Estimates for ideal, clean interfaces

[surrogate r2SCAN+rVV10] gallium selenide (0001) (P6_3/mmc) on hexagonal CaAgAs(10-10): ideal work of separation = 0.43 J/m2
[surrogate r2SCAN+rVV10] γ-Mg2GeO4(110) on cubic zinc gallate (110): ideal work of separation = 4.15 J/m2
[surrogate r2SCAN+rVV10] hexagonal hafnium(0001) on orthorhombic SrCaSi(001) (remark: this method failed a lab check: work of separation): ideal work of separation = 1.82 J/m2
[surrogate r2SCAN+rVV10] tetragonal Y2BiO2(101) on rhombohedral barium hexafluorotitanate (10-10) (remark: this method failed a lab check: work of separation): ideal work of separation = 1.11 J/m2
[surrogate r2SCAN+rVV10] P6/mmm MgB2(10-10) on P63/mmc WS2(0001) (remark: this method failed a lab check: work of separation): ideal work of separation = 0.77 J/m2
[surrogate r2SCAN+rVV10] cubic SrPd2(110) on cubic scandium trialuminide (110): ideal work of separation = 3.28 J/m2
[surrogate r2SCAN+rVV10] P6/mmm ThIr5(0001) on Pnnm PtGe2(101): ideal work of separation = 3.68 J/m2
[surrogate r2SCAN+rVV10] I4/mcm Ta2B(101) on R-3 CaPtF6(01-12) (remark: this method failed a lab check: work of separation): ideal work of separation = 4.37 J/m2